interface of LaScO3 with BaTiO3, coherently strained to (001)-oriented La0.5Bi0.5GaO3
functional: an ML model of a dielectric-dependent hybrid + spin-orbit coupling
remark: this method failed a lab check
CBM of BaTiO3 relative to LaScO3: -2.9 eV

SrSnO3/NaSbO3 on LaAl0.5Y0.5O3(001)
functional: an ML model of a dielectric-dependent hybrid + spin-orbit coupling
remark: this method failed a lab check
CBM of NaSbO3 relative to SrSnO3: -1.5 eV

interface of β-(AlxGa1−x)2O3 (x = 0.125) with β-Ga2O3, coherently strained to (−201)-oriented β-In0.75Lu1.25O3
functional: an ML model of a dielectric-dependent hybrid + spin-orbit coupling
remark: this method failed a lab check
CBM of β-Ga2O3 relative to β-Al0.25Ga1.75O3: -0.2 eV

interface of SrxPb1−xSnO3 (x = 0.5) with BiGaO3, coherently strained to (001)-oriented BaHf0.75Ti0.25O3
functional: an ML model of a dielectric-dependent hybrid + spin-orbit coupling
remark: this method failed a lab check
CBM of BiGaO3 relative to Sr0.5Pb0.5SnO3: 0.1 eV